Properties predicted by machine learning for real and hypothetical materials

Crystal	Symmetry	Functional	Result
CsMn3TlBr8	Cc	ML-HSE06	predicted smallest direct band-gap energy E_g,dir 4.3 eV
Ni3PtSi2	P4mm, No. 99	ML-r²SCAN	longitudinal sound velocity v_L 5.6 km/s
V2Sn3Pd12Pt6	C2/m, No. 12	ML-r²SCAN	elastic stiffness constant C33 271 GPa
Ni2AuPt	P4/mmm, No. 123	ML-r²SCAN	atomization energy per atom 4.6 eV per atom